Estimates, from a fitted model

Columns: ML-estimated thermal conductivity k [W/(m K)]; ML-estimated melting point T_m [K]; ML-estimated modulus of elasticity [GPa]; ML-estimated volume per atom [Å³]
YbScSi2O7 4.9, 2173, 200, 12.03
Al0.81B0.19N 12, 2119, 333, 9.78
Mg2Ge0.5Si0.5 4.1, 1338, 107, 21.5
CeO0.6S1.4 (Fm-3m) 2.6, 1920, 105, 20.1
Ca4.95La0.05P3O12F (P6_3/m) 2.1, 1931, 109, 12.52
TbYPd 7.1, 1345, 51, 25.1
Mg4ErB3O10 3.5, 1673, 172, 10.07
V2As4Se13 1.1, 723, 25.8, 25.0
Mg0.4Zn0.6O 18, 2126, 128, 11.85
Yb3Ti3Ga5O18 3.2, 1968, 204, 11.47
Li8SiS6 2.8, 1294, 59, 16.66
Ba2Ca2Sb2O 1.0, 1660, 66, 30.0
BeAl1.95Cr0.05Te4 3.7, 1307, 52, 28.7
Sr4Cu3O7 3.0, 1715, 164, 13.92
La3Ag3Fe2As6O24 1.8, 1271, 93, 13.58
Mn3N4 13, 1233, 147, 10.73